Estimated by a model fitted to DFT

[surrogate hybrid DFT (HSE06)] polar orthorhombic HfO2 (space group Pca2_1), interstitial copper atom neighboring substitutional calcium on the hafnium site: binding energy ((Ca(Hf)–Cu(i))^{+1} formed from Ca(Hf)^{-1} + Cu(i)^{+2}, positive = bound) = 1.19 eV
[estimated hybrid DFT (HSE06)] zinc telluride ZnTe, substitutional phosphorus on the tellurium site neighboring substitutional hafnium on the zinc site: binding energy ((Hf(Zn)–P(Te))^{+1} formed from Hf(Zn)^{+2} + P(Te)^{-1}, positive = bound) = 0.93 eV
[ML-estimated hybrid DFT (HSE06)] rutile GeO2 (space group P42/mnm), In on Ge's site next to interstitial Ni: binding energy ((In(Ge)–Ni(i))^{-1} formed from In(Ge)^{-1} + Ni(i)^{0}, positive = bound) = 0.27 eV
[surrogate hybrid DFT (HSE06)] gallium arsenide GaAs, substitutional magnesium on the gallium site neighboring substitutional carbon on the arsenic site: binding energy (n-type limit, EF = Ec, positive = bound) = -0.15 eV
[surrogate hybrid DFT (HSE06)] gallium nitride GaN, substitutional molybdenum on the gallium site neighboring substitutional germanium on the gallium site: binding energy (EF = Ev + Eg/2, positive = bound) = -0.39 eV
[estimated hybrid DFT (HSE06)] C (space group Fd-3m), substitutional titanium neighboring substitutional phosphorus: binding energy ((P(C)–Ti(C))^{-1} formed from P(C)^{0} + Ti(C)^{-1}, positive = bound) = 0.94 eV
[ML-estimated hybrid DFT (HSE06)] α-quartz SiO2, interstitial iron atom neighboring an interstitial fluorine atom: binding energy ((F(i)–Fe(i))^{0} formed from F(i)^{-1} + Fe(i)^{+1}, positive = bound) = 1.57 eV
[ML-hybrid DFT (HSE06)] β-Ga2O3 (space group C2/m), substitutional phosphorus on the gallium site neighboring substitutional boron on the gallium site: binding energy ((B(Ga)–P(Ga))^{+3} formed from B(Ga)^{+1} + P(Ga)^{+2}, positive = bound) = -0.14 eV
[ML-predicted hybrid DFT (HSE06)] ordered Hf0.5Zr0.5O2 (space group Pc), substitutional rhenium on the hafnium site neighboring substitutional magnesium on the hafnium site, compositionally ordered alloy: binding energy ((Mg(Hf)–Re(Hf))^{+3} formed from Mg(Hf)^{0} + Re(Hf)^{+3}, positive = bound) = 0.39 eV
[ML-hybrid DFT (HSE06)] zinc oxide ZnO, interstitial hydrogen atom neighboring substitutional boron on the zinc site: binding energy (neutral pair from neutral constituents, positive = bound) = 0.08 eV
[ML-estimated hybrid DFT (HSE06)] β-Si3N4 (space group P6_3/m), substitutional antimony on the silicon site neighboring substitutional arsenic on the silicon site: binding energy (EF = Ev + Eg/2, positive = bound) = -0.21 eV
[estimated hybrid DFT (HSE06)] indium phosphide InP, interstitial hydrogen atom neighboring substitutional lithium on the indium site: binding energy ((Li(In)–H(i))^{-1} formed from Li(In)^{-2} + H(i)^{+1}, positive = bound) = 1.38 eV
[surrogate hybrid DFT (HSE06)] zinc-blende Si0.5Ge0.5, substitutional zinc on the silicon site neighboring substitutional selenium on the silicon site, compositionally ordered alloy: binding energy ((Se(Si)–Zn(Si))^{-1} formed from Se(Si)^{+1} + Zn(Si)^{-2}, positive = bound) = 0.7 eV
[ML-estimated hybrid DFT (HSE06)] cubic Sc2O3 (space group Ia-3), Cd on Sc's site next to Cl on O's site: binding energy (EF = Ev + Eg/2, positive = bound) = 0.91 eV
[ML-estimated hybrid DFT (HSE06)] cubic Y2O3 (space group Ia-3), substitutional fluorine on the oxygen site neighboring substitutional arsenic on the oxygen site: binding energy ((As(O)–F(O))^{0} formed from As(O)^{-1} + F(O)^{+1}, positive = bound) = 0.67 eV
[ML-hybrid DFT (HSE06)] diamond-cubic Ge (space group Fd-3m), Al on Ge's site next to Na on Ge's site: binding energy (n-type limit, EF = Ec, positive = bound) = -0.15 eV
[surrogate hybrid DFT (HSE06)] aluminum nitride AlN, substitutional tin on the aluminum site neighboring substitutional calcium on the aluminum site: binding energy ((Ca(Al)–Sn(Al))^{-2} formed from Ca(Al)^{-1} + Sn(Al)^{-1}, positive = bound) = -0.23 eV
[surrogate hybrid DFT (HSE06)] hexagonal La2O3 (space group P-3m1), interstitial fluorine atom neighboring substitutional yttrium on the lanthanum site: binding energy (n-type limit, EF = Ec, positive = bound) = 0.04 eV
[surrogate hybrid DFT (HSE06)] InGaZnO4 (space group P2/m), As on Ga's site next to interstitial F, an ordered alloy: binding energy ((As(Ga)–F(i))^{+2} formed from As(Ga)^{+2} + F(i)^{0}, positive = bound) = 0.02 eV
[ML-predicted hybrid DFT (HSE06)] alpha-Al2O3 (space group R-3c), substitutional zinc on the aluminum site neighboring substitutional beryllium on the aluminum site: binding energy ((Be(Al)–Zn(Al))^{0} formed from Be(Al)^{0} + Zn(Al)^{0}, positive = bound) = 0.56 eV
[ML-predicted hybrid DFT (HSE06)] diamond cubic Si (space group Fd-3m), interstitial Li next to interstitial Ni: binding energy (p-type limit, EF = Ev, positive = bound) = 0.08 eV
[ML-hybrid DFT (HSE06)] 4H-SiC (space group P63mc), Ba on C's site next to Sc on Si's site: binding energy ((Ba(C)–Sc(Si))^{0} formed from Ba(C)^{+1} + Sc(Si)^{-1}, positive = bound) = 1.54 eV
[surrogate hybrid DFT (HSE06)] cuprite Cu2O, substitutional cadmium on the copper site neighboring substitutional beryllium on the copper site: binding energy (neutral pair from neutral constituents, positive = bound) = 0.65 eV
[estimated hybrid DFT (HSE06)] sinoite (Si2N2O), interstitial chromium atom neighboring substitutional phosphorus on the silicon site: binding energy ((P(Si)–Cr(i))^{+1} formed from P(Si)^{+1} + Cr(i)^{0}, positive = bound) = 0.74 eV